Assume the ML-estimated relative permittivity of CoAsO4 is 9.